Predictions of a model fitted to DFT for materials that may not exist (not first-principles results)

Compound  Space group  Functional  Remark  Highest zone-center phonon [cm⁻¹]
TiSrBaS4  C2, No. 5  ML-DFT-r2SCAN  without LO-TO splitting  462